ML-DFT (r2SCAN) gives LiLa₅AlSn₂Pt₁₂ [Cmce] an intraband plasma frequency of 2.48 eV.

ML-r²SCAN+U gives NdAlTeO₆ [P3̄1c] a B0 of 157 GPa.

ML-r²SCAN with HSE06 band edges predicts that Cl_O in BaBiSbO₆ [P3̄1c] (remark: further charges may be stable) has a transition level ε(0/+1) measured from the VBM of 2.68 eV.

ML-DD-RSH-CAM predicts that Ge_Se in Al₂GeSe [I4̄2d] (remark: further charges may be stable) has a transition level ε(-1/0) measured from the VBM of 0.62 eV.

ML-r²SCAN+rVV10 gives GeS monolayer/Sb(011̄2) an unrelaxed work of separation W_sep of 0.40 J/m².

ML-DFT (r2SCAN) predicts that the Zn₃Cr₂ (101) surface [C2/m] has an electron work function of 4.29 eV.

ML-DFT (r2SCAN) gives a neutral N vacancy in Pu5I3Br2N5 [P6/mmm] (N-rich) an E_f of 1.73 eV.

ML-r²SCAN with hybrid band edges predicts that 4H-SiC with a Zr₀.₉N₀.₁O₂.₀₅ overlayer (remark: a learned potential made the glass; this method failed a lab check) has an electron tunneling barrier of 0.24 eV.

ML-DFT (r2SCAN) predicts that NbPtSi on Si(111), with segregated W has an interface energy of 0.99 J/m².

ML-DFT (r2SCAN) predicts that CsLuMo₂O₈ [P2/c] (remark: without LO-TO splitting) has a top zone-centre optical mode of 956 cm⁻¹.

ML-r²SCAN with hybrid band edges predicts that amorphous La0.8Zr0.2O1.16N0.29 on GaN (remark: a learned potential made the glass; this method failed a lab check) has an electron tunneling barrier of 1.14 eV.

ML-hybrid DFT (HSE06) gives the Ga(OH)₂I·2H₂O (111) surface [C2/c] (from the bulk band edges) an ionization potential (IP) of 7.15 eV.

ML-r²SCAN+rVV10 predicts that Na₆Mg₃TlTe₂Br₁₀ [Fm3̄m] has a ΔHf of -1.52 eV atom⁻¹.

ML-DFT (r2SCAN) gives Nd₃Sc₂Zn₁₆CuSb [R3̄m] a B0 of 85 GPa.

ML-DFT (r2SCAN) gives the AuNi/HfO₂ interface, interfacial oxygen 4.5 nm⁻² (remark: a learned potential made the glass; this method failed a lab check) an effective workfunction Φ_eff of 5.60 eV.

ML-RPBE predicts that the Sc₆UO₁₂ (0001) surface [R3̄] has a DFT (RPBE) adsorption energy for S* of 0.99 eV.

ML-DFT (r2SCAN) gives Zr10Ni3Ir2Pd10 [R32] a ΔHf of -0.68 eV atom⁻¹.

ML-r²SCAN+rVV10 predicts that Th₃P₃ClF₂ [R3̄m] has a ΔHf of -2.58 eV atom⁻¹.

ML-r²SCAN+rVV10 gives a-Zr₃₀.₁Sr₄.₉O₆₅ (remark: a learned potential made the glass) a formation energy per atom of -3.63 eV atom⁻¹.

ML-DFT (r2SCAN) gives Ba₂Ga₇Al [P4̄m2] a ΔHf of -0.48 eV atom⁻¹.

an ML model of a dielectric-dependent hybrid with spin–orbit coupling predicts that SrSnO₃/SrSn₀.₂₅Ti₀.₇₅O₃, pseudomorphic on CaTiO₃(001) (remark: this method failed a lab check) has a conduction band offset Ec(SrSn₀.₂₅Ti₀.₇₅O₃) − Ec(SrSnO₃) of -0.32 eV.

ML-r²SCAN+U gives Li2CaMnV2O8 [P-3] an estimated band gap of 2.56 eV.

ML-r²SCAN+D4 predicts that SnSb₈Te [Cm] has a ΔHf of 0.00 eV atom⁻¹.

ML-r²SCAN+rVV10 predicts that Cd(0001) on HfC(001) (rock salt structure) (remark: this method failed a lab check) has a W_sep of 1.33 J/m².